# Predictions of a model fitted to DFT for real and hypothetical materials

Task: estimate the ML-r²SCAN+rVV10 result for NaGaS<sub>2</sub> in I4/mcm, no. 140 (temperature: 300).
Answer: mean κ<sub>lat</sub> at 300 K with no phonon–isotope scattering (r2SCAN phonon BTE) 2.3 W/m-K

Task: estimate the ML-r²SCAN+U result for SrMn2O4 in I41/a.
Answer: shear modulus of elasticity 46 GPa

Task: estimate the ML-r²SCAN+rVV10 result for Rb<sub>2</sub>MgCl<sub>4</sub>(001) in I4/mmm, no. 139 (from the bulk band edges).
Answer: ionisation energy 6.4 eV

Task: estimate the ML-DFT-r2SCAN result for Zn<sub>8</sub>Ag in I4/mmm, no. 139.
Answer: bulk modulus B<sub>0</sub> 88 GPa